- rutile-type RuO2(110) with a cubic SiC2N4(110) overlayer: ML-r2SCAN+rVV10 (remark: this method failed a lab check) W_sep 0.90 J/m2